ScRb₂KH₂N₄O₁₄ (Cmc2₁) | ML-r2SCAN+U and HSE06 | static dielectric constant κ: 5.57